ML-HSE06 predicts that Ca9Tl4Zn3Fe6Pd2O32 (R3) has an estimated band gap of 1.08 eV. ML-G0W0 with spin-orbit coupling gives LiGa2CuSe4S (P2_1/m) an estimated band gap of 1.22 eV. ML-HSE06 gives RbTlTe (Immm) an estimated band gap of 1.62 eV. ML-HSE06 predicts that Te5H12BrGaO (P2_1/c) has an estimated band gap of 2.47 eV. ML-DD-RSH-CAM with spin-orbit coupling predicts that Cd4Te3S (Pmm2) has an estimated band gap of 1.48 eV. ML-HSE06 gives Na2SrMnBi2 (Ibam) an estimated band gap of 1.18 eV. ML-HSE06+D3 predicts that CaBi2Se4 (R-3m) has an estimated band gap of 1.19 eV. ML-HSE06 predicts that Rb3SbO4 (P2_1) has an estimated band gap of 4.13 eV.